Surrogate-model predictions

According to ML-r²SCAN+rVV10, Im-3m Ta(110) on P-6m2 TaN(10-11) has a W_sep of 4.9 J/m^2.